Estimates, from a fitted model

Each compound, then its ML-estimated bandgap [electron-volts]
Li0.94Rb0.06Si2N3 is 6.2
K2CoSiSe4 is 1.9
Gd4 K1 S11 Sb1 Ti1 is 1.6
Ag4.3Li0.7C6S6 is 2.6
Bi3 I1 O11 Se2 is 3.4
Ca3 Ga2 N4 is 2.9
Te0.081S8.019I8 is 2.0